Predictions of a model fitted to DFT for possibly hypothetical materials (not calculations).

With ML-DFT (r2SCAN), we obtain for La4PtSi3 (Pmm2) (remark: probably metallic, and in good metals electrons carry most of the heat) a minimum lattice thermal conductivity of 0.504 W/(m·K).
With ML-DFT (r2SCAN), we obtain for LaPd2SbN (Cmcm) (remark: probably metallic, and in good metals electrons carry most of the heat) a minimum lattice thermal conductivity of 0.676 W/(m·K).
With ML-DFT (r2SCAN), we obtain for Ta3Sn2C2 (C2/m) (remark: probably metallic, and in good metals electrons carry most of the heat) a minimum lattice thermal conductivity of 0.791 W/(m·K).
Calculations on Yb2Cu2In (P4/mbm) with ML-DFT (r2SCAN) (remark: probably metallic, and in good metals electrons carry most of the heat) yield a minimum lattice thermal conductivity of 0.496 W/(m·K).
Calculations on Ba6Ag5In (Cmmm) with ML-DFT (r2SCAN) (remark: probably metallic, and in good metals electrons carry most of the heat) yield a minimum lattice thermal conductivity of 0.285 W/(m·K).
Calculations on CaNi4Ge2 (P42/mnm) with ML-DFT (r2SCAN) (remark: probably metallic, and in good metals electrons carry most of the heat) yield a minimum lattice thermal conductivity of 1.10 W/(m·K).
With ML-DFT (r2SCAN), we obtain for NaPd3Si (Imma) (remark: probably metallic, and in good metals electrons carry most of the heat) a minimum lattice thermal conductivity of 0.755 W/(m·K).
With ML-DFT (r2SCAN), we obtain for Y7Ga14Sn (I4mm) (remark: probably metallic, and in good metals electrons carry most of the heat) a minimum lattice thermal conductivity of 0.728 W/(m·K).